* amorphous Ir69Ta14Fe8B9: ML-r2SCAN meta-GGA (remark: a learned potential made the glass) mass density 16.08 g/cm^3
* amorphous TiSiOxNy (Ti:Si = 67:33, O:N = 80:20): ML-r2SCAN+rVV10 (remark: a learned potential made the glass) mass density 3.49 g/cm^3
* amorphous Sn0.69Ge0.17Zn0.14O1.86: ML-r2SCAN+rVV10 (remark: a learned potential made the glass) mass density 6.14 g/cm^3
* amorphous Ge0.21As0.31Te0.48: ML-r2SCAN+rVV10 (remark: a learned potential made the glass) mass density 5.24 g/cm^3